Machine-learning estimates, not calculations

Formula	Functional	Remark	Interfacial work of separation [J/m2]
LaP(100)/Li3NbO4(100) stack	ML-predicted r2SCAN+rVV10	-	0.57
CrO2(110)/CdGeAs2(110) stack	ML-predicted r2SCAN+rVV10	this method failed a lab check: work of separation	0.88
K2PtS2(011)/LiH(100) stack	ML-predicted r2SCAN+rVV10	-	0.33
HfN(100)/GeS(100) stack	ML-predicted r2SCAN+rVV10	this method failed a lab check: work of separation	1.2